# Surrogate-model predictions (not simulated directly)

* Rh(111)/1L MoSe2: ML-r2SCAN+rVV10 with HSE06 band edges (remark: this method failed a lab check) electron barrier 0.92 eV
* ZrSiTe/1L GaS: ML-r2SCAN+rVV10 with HSE06 band edges (remark: this method failed a lab check) electron barrier 1.33 eV
* PtTe/1L PtSe2: ML-r2SCAN+rVV10 with HSE06 band edges (remark: this method failed a lab check) electron barrier 0.84 eV
* monolayer α-In2Se3 (octahedral In down) on ZrTe2: ML-r2SCAN+rVV10 with HSE06 band edges (remark: this method failed a lab check) electron barrier -0.11 eV
* AuIn2(111)/1L arsenene: ML-r2SCAN+rVV10 with HSE06 band edges (remark: this method failed a lab check) electron barrier 0.66 eV
* Ti(10-10)/1L InSe: ML-r2SCAN+rVV10 with HSE06 band edges (remark: this method failed a lab check) electron barrier 0.93 eV
* VN(100)/1L GaS: ML-r2SCAN+rVV10 with HSE06 band edges (remark: this method failed a lab check) electron barrier 0.40 eV
* Mg(10-10)/1L HfSe2: ML-r2SCAN+rVV10 with HSE06 band edges (remark: this method failed a lab check) electron barrier 0.16 eV
* Ir(100)/1L GaS: ML-r2SCAN+rVV10 with HSE06 band edges (remark: this method failed a lab check) electron barrier 1.04 eV
* Sn(100)/1L HfSe2: ML-r2SCAN+rVV10 with HSE06 band edges (remark: this method failed a lab check) electron barrier 0.23 eV
* monolayer antimonene on Pd(110): ML-r2SCAN+rVV10 with HSE06 band edges (remark: this method failed a lab check) electron barrier 1.03 eV
* IrO2(110)/1L GaSe: ML-r2SCAN+rVV10 with HSE06 band edges (remark: this method failed a lab check) electron barrier 2.25 eV
* Ir(111)/1L HfS2: ML-r2SCAN+rVV10 with HSE06 band edges (remark: this method failed a lab check) electron barrier 0.58 eV
* monolayer Sb2Te3 on Sc(0001): ML-r2SCAN+rVV10 with HSE06 band edges (remark: this method failed a lab check) electron barrier -0.18 eV
* Mg(0001)/1L Bi2Te3: ML-r2SCAN+rVV10 with HSE06 band edges (remark: this method failed a lab check) electron barrier -0.89 eV
* Ag(111)/1L WSSe (Se side down): ML-r2SCAN+rVV10 with HSE06 band edges (remark: this method failed a lab check) electron barrier 0.70 eV
* monolayer antimonene on V(110): ML-r2SCAN+rVV10 with HSE06 band edges (remark: this method failed a lab check) electron barrier 0.79 eV
* monolayer SnSe2 on Bi(01-12): ML-r2SCAN+rVV10 with HSE06 band edges (remark: this method failed a lab check) electron barrier 0.12 eV
* TiN(110)/1L HfSe2: ML-r2SCAN+rVV10 with HSE06 band edges (remark: this method failed a lab check) electron barrier 0.14 eV
* Pb(110)/1L MoSi2N4: ML-r2SCAN+rVV10 with HSE06 band edges (remark: this method failed a lab check) electron barrier 0.12 eV
* monolayer PtS2 on 1T-TaS2: ML-r2SCAN+rVV10 with HSE06 band edges (remark: this method failed a lab check) electron barrier 0.96 eV
* monolayer SnSe on Pd(100): ML-r2SCAN+rVV10 with HSE06 band edges (remark: this method failed a lab check) electron barrier 0.62 eV
* TaS2/1L phosphorene: ML-r2SCAN+rVV10 with HSE06 band edges (remark: this method failed a lab check) electron barrier 1.36 eV
* In(101)/1L PtTe2: ML-r2SCAN+rVV10 with HSE06 band edges (remark: this method failed a lab check) electron barrier 0.60 eV
* Sc(0001)/1L WSi2N4: ML-r2SCAN+rVV10 with HSE06 band edges (remark: this method failed a lab check) electron barrier 0.08 eV
* Al(100)/1L HfSe2: ML-r2SCAN+rVV10 with HSE06 band edges (remark: this method failed a lab check) electron barrier 0.26 eV
* monolayer PbI2 on Co(10-10): ML-r2SCAN+rVV10 with HSE06 band edges (remark: this method failed a lab check) electron barrier -0.10 eV
* monolayer MoSe2 on Ni(111): ML-r2SCAN+rVV10 with HSE06 band edges (remark: this method failed a lab check) electron barrier 0.82 eV
* As(01-12)/1L SnS: ML-r2SCAN+rVV10 with HSE06 band edges (remark: this method failed a lab check) electron barrier 1.25 eV
* Td-MoTe2/1L PdS2: ML-r2SCAN+rVV10 with HSE06 band edges (remark: this method failed a lab check) electron barrier 0.85 eV
* TaC(100)/1L BiOCl: ML-r2SCAN+rVV10 with HSE06 band edges (remark: this method failed a lab check) electron barrier -0.49 eV
* monolayer BiOBr on Cu(100): ML-r2SCAN+rVV10 with HSE06 band edges (remark: this method failed a lab check) electron barrier -0.51 eV